crystal & space group & functional & bulk modulus [GPa] \\
\hline
MgGa$_{2}$Ge$_{2}$ & P$\bar{3}$m1 & ML-r2SCAN & 62 \\